A fitted model's guesses for materials that may not exist (not simulated directly).

ML-DFT (r2SCAN) run on amorphous Al75Hf17Ba8 oxide (remark: a learned potential made the glass) finished: total dielectric constant (electronic + ionic) = 10.6
ML-DFT (r2SCAN) run on B0.38Al0.31Hf0.31O1.655 glass (remark: a learned potential made the glass) finished: total dielectric constant (electronic + ionic) = 9.6